# Values estimated by a neural network for materials that may not exist (not calculations)

ML-DD-RSH-CAM run on BaZrO3 in I4/mcm, No. 140, Nb dopant on a Zr site (NbZr) (remark: further charges may be stable) finished: (0/+1) CTL above the VBM = 4.43 eV
ML-HSE06 run on Hf3O4H4 in Pmmn, Hf on H's site (remark: further charges may be stable) finished: (0/+1) CTL above the VBM = 2.56 eV
ML-HSE06 run on BiRhS in P213, No. 198, Br dopant on a S site (BrS) (remark: further charges may be stable) finished: (0/+1) CTL above the VBM = 0.90 eV
ML-r2SCAN+rVV10 with HSE06 band edges run on CaLu2HfSe6 in C2/m, Ta on Hf's site (remark: further charges may be stable) finished: (0/+1) CTL above the VBM = 1.26 eV
ML-DD-RSH-CAM run on Bi4(P2Se6)3 in P-1, interstitial H (remark: further charges may be stable) finished: (0/+1) CTL above the VBM = 1.54 eV
ML-r2SCAN with HSE06 band edges run on Sr2AuP in P21/m, No. 11, P vacancy defect (VP) (remark: further charges may be stable) finished: (0/+1) CTL above the VBM = 1.04 eV
ML-r2SCAN with HSE06 band edges run on Sr3CaO4 in Cmmm, No. 65, La dopant on a Ca site (LaCa) (remark: further charges may be stable) finished: (0/+1) CTL above the VBM = 4.82 eV
ML-r2SCAN+rVV10 with HSE06 band edges run on AgCuInGaTe4 in I-4, No. 82, Ni dopant on a Cu site (NiCu) (remark: further charges may be stable) finished: (0/+1) CTL above the VBM = 0.30 eV
ML-r2SCAN with HSE06 band edges run on BaCs2O2 in I41/amd, No. 141, O vacancy defect (VO) (remark: further charges may be stable) finished: (0/+1) CTL above the VBM = 2.56 eV
ML-HSE06 run on Ba2InGaO5 in Imma, No. 74, Ge dopant on an In site (GeIn) (remark: further charges may be stable) finished: (0/+1) CTL above the VBM = 2.90 eV
ML-DD-RSH-CAM run on copper antimony diselenide in Pnma, Er incorporated on the Cu sublattice (remark: further charges may be stable; 4f levels left out) finished: (0/+1) CTL above the VBM = 1.18 eV
ML-HSE06 run on MgAl4S7 in Pmn21, No. 31, S-on-Al antisite (SAl) (remark: further charges may be stable) finished: (0/+1) CTL above the VBM = 1.24 eV
ML-DD-RSH-CAM run on BaSr2As2 in P-3m1, interstitial Sr (remark: further charges may be stable) finished: (0/+1) CTL above the VBM = 2.35 eV
ML-r2SCAN with HSE06 band edges run on K2SiF6 in P-3m1, No. 164, F self-interstitial (F_i) (remark: further charges may be stable) finished: (0/+1) CTL above the VBM = 1.31 eV
ML-HSE06 run on BaHfF6 in R-3, No. 148, F vacancy defect (VF) (remark: further charges may be stable) finished: (0/+1) CTL above the VBM = 7.82 eV
ML-r2SCAN with HSE06 band edges run on Cu2TiSe3 in C2/m, No. 12, Cl dopant on a Se site (ClSe) (remark: further charges may be stable) finished: (0/+1) CTL above the VBM = 0.68 eV
ML-r2SCAN with HSE06 band edges run on MgZn2O3 in Imm2, No. 44, Cl dopant on an O site (ClO) (remark: further charges may be stable) finished: (0/+1) CTL above the VBM = 3.18 eV
ML-DD-RSH-CAM run on Ag8Pd3Pt9S16 in P-1, Ag vacancy (remark: further charges may be stable) finished: (0/+1) CTL above the VBM = 0.09 eV
ML-HSE06 run on Tb7Cu3Te12 in P1, interstitial H (remark: further charges may be stable; 4f levels left out) finished: (0/+1) CTL above the VBM = 0.50 eV
ML-r2SCAN+rVV10 with HSE06 band edges run on Sr3ZrSe5 in Pnma, No. 62, Se-on-Sr antisite (SeSr) (remark: further charges may be stable) finished: (0/+1) CTL above the VBM = 0.43 eV
ML-r2SCAN with HSE06 band edges run on TlCr4VS8 in Cm, No. 8, As dopant on a Cr site (As_Cr) (remark: further charges may be stable) finished: (0/+1) CTL above the VBM = 0.80 eV
ML-HSE06 run on FeTe in P63mc, Sc on Fe's site (remark: further charges may be stable) finished: (0/+1) CTL above the VBM = 0.76 eV
ML-DD-RSH-CAM run on YZn3N3 in P63/mmc, No. 194, Sc dopant on an Y site (ScY) (remark: further charges may be stable) finished: (0/+1) CTL above the VBM = 0.01 eV
ML-HSE06 run on Li2Ga8Ge3Te7 in I-42m, No. 121, Te-on-Ga antisite (TeGa) (remark: further charges may be stable) finished: (0/+1) CTL above the VBM = 0.32 eV
ML-HSE06 run on Ba5CdO6 in C2/m, No. 12, O vacancy defect (VO) (remark: further charges may be stable) finished: (0/+1) CTL above the VBM = 2.90 eV
ML-HSE06 run on TiO2 in Pca21, No. 29, O vacancy defect (VO) (remark: further charges may be stable) finished: (0/+1) CTL above the VBM = 3.81 eV
ML-r2SCAN with HSE06 band edges run on KLiAc4Ta2S12 in Pmn21, No. 31, Ta-on-Ac antisite (TaAc) (remark: further charges may be stable) finished: (0/+1) CTL above the VBM = 1.65 eV
ML-r2SCAN with HSE06 band edges run on SrSnF6 in R-3, interstitial F (remark: further charges may be stable) finished: (0/+1) CTL above the VBM = 1.24 eV
ML-r2SCAN+rVV10 with HSE06 band edges run on RbAgSe4 in P212121, No. 19, N dopant on a Se site (NSe) (remark: further charges may be stable) finished: (0/+1) CTL above the VBM = 0.31 eV
ML-DD-RSH-CAM run on Zr3Sn2Se8 in C2/m, No. 12, W dopant on a Zr site (WZr) (remark: further charges may be stable) finished: (0/+1) CTL above the VBM = 0.32 eV
ML-r2SCAN+rVV10 with HSE06 band edges run on Ba2BeSe3 in Cc, No. 9, Se-on-Be antisite (SeBe) (remark: further charges may be stable) finished: (0/+1) CTL above the VBM = 0.62 eV
ML-DD-RSH-CAM run on HgSn2F6 in P-1, Ni on Sn's site (remark: further charges may be stable) finished: (0/+1) CTL above the VBM = 1.01 eV